Na<sub>2</sub>Zr<sub>7</sub>S<sub>9</sub> in No. 162 was studied in ML-r2SCAN, where its magnetization M equals 0.000 μ_B/atom.
KMgZrB in Cmcm was studied in ML-r2SCAN, where its reflectivity for light of wavelength 450 nm equals 45.6 %.